Rough figures, taken from calculations and perturbed at random

Crystal & Symmetry & Case & Method & Remark & Binding energy with the Fermi level at the host's own trapped hole's level [eV] \\
\hline
monoclinic HfO2 & P21/c & Sr on Hf's site next to a vacancy of O & approximate HSE06 & the host may rearrange around Sr_Hf–v_O(+2); a lower state of Sr_Hf–v_O(+2) may be missing; the host may rearrange around Sr_Hf(+2) & 0.57 \\